Estimated by a model fitted to DFT

Task: estimate the ML-estimated r2SCAN+rVV10 result for the Ba2Nb5O9(001)/ZrPtGe(101) interface.
Answer: work of separation 1.49 J/m²

Q: What does ML-estimated r2SCAN+rVV10 give for the Nb3Au(100)/indium phosphate (011) interface (remark: this method failed a lab check: work of separation)?
A: The work of separation is 2.55 J/m².

Task: estimate the ML-estimated r2SCAN+rVV10 result for aluminum(001) on top of TaN-terminated ε-Fe2N-structured ditantalum nitride (−12−11) (remark: this method has passed no lab check, and failed one on pairs that react).
Answer: work of separation 3.09 J/m²

Task: estimate the ML-estimated r2SCAN+rVV10 result for the gold(100)/Hf2Ge(112) interface.
Answer: work of separation 3.91 J/m²

Task: estimate the ML-estimated r2SCAN+rVV10 result for I-42m Cu2ZnSiTe4(001) on F-43m TmNiSb(100).
Answer: work of separation 1.6 J/m²

Task: estimate the ML-estimated r2SCAN+rVV10 result for the bismuth(0001)/CoPt(101) interface.
Answer: work of separation 1.35 J/m²

Task: estimate the ML-estimated r2SCAN+rVV10 result for the Sc5Ge3(0001)/zinc metagermanate (0001) interface (remark: this method failed a lab check: work of separation).
Answer: work of separation 2.72 J/m²

Task: estimate the ML-estimated r2SCAN+rVV10 result for R-3m Bi(01-15) on P-3m1 NiTe2(0001).
Answer: work of separation 0.45 J/m²